Values estimated by a neural network for possibly hypothetical materials:

Cu2Ge2AsP3 (space group C2) | ML-r²SCAN | C13: 64 GPa
Eu3Al3Ni8 (space group Immm) | ML-r²SCAN | C13: 68 GPa